Estimates for ideal, clean interfaces

compound & method & remark & W_sep [J/m^2] \\
\hline
Pnna BiNbO4(010) on I-42d AgGaS2(103) & estimated r2SCAN+rVV10 & - & 0.35 \\
cubic lithium(111) grown on cubic strontium chloride (111) & estimated r2SCAN+rVV10 & this method failed a lab check: work of separation & 0.39 \\
La(001) on NaCl(001) (rock salt structure) & estimated r2SCAN+rVV10 & this method failed a lab check: a work of adhesion's change between two substrates & 0.32 \\
zinc fluoride (100) (rutile type)–tungsten(110) interface & estimated r2SCAN+rVV10 & this method has passed no lab check, and failed one on pairs that react & 1.61 \\